ML estimates for known or invented materials:

[ML-r2SCAN with hybrid band edges] Mg0.6Ho0.4O1.2 on top of 4H-SiC (remark: a learned potential made the glass; this method failed a lab check; 4f levels left out): CBO (insulator relative to the semiconductor) = -0.08 eV
[ML-r2SCAN with hybrid band edges] Hf0.6B0.4O1.8 on top of GaN (remark: a learned potential made the glass; this method failed a lab check): CBO (insulator relative to the semiconductor) = 2.59 eV
[ML-r2SCAN with hybrid band edges] Ge0.6Al0.4O1.8 on top of Si (remark: a learned potential made the glass; this method failed a lab check): CBO (insulator relative to the semiconductor) = 0.71 eV
[ML-r2SCAN with hybrid band edges] Sc0.8Zn0.2O1.4 on top of Si (remark: a learned potential made the glass; this method failed a lab check): CBO (insulator relative to the semiconductor) = 1.40 eV
[ML-r2SCAN with hybrid band edges] Y2Si2O7 on top of Ge (remark: a learned potential made the glass; this method failed a lab check): CBO (insulator relative to the semiconductor) = 3.38 eV
[ML-r2SCAN with hybrid band edges] Ga2Hf2O7 on top of InAlAs2 (remark: a learned potential made the glass; this method failed a lab check): CBO (insulator relative to the semiconductor) = 0.98 eV
[ML-r2SCAN with hybrid band edges] Dy0.8Zn0.2O1.4 on top of GaN (remark: a learned potential made the glass; this method failed a lab check; 4f levels left out): CBO (insulator relative to the semiconductor) = 0.94 eV
[ML-r2SCAN with hybrid band edges] Zr0.8Ge0.2O2 on top of GaN (remark: a learned potential made the glass; this method failed a lab check): CBO (insulator relative to the semiconductor) = 1.51 eV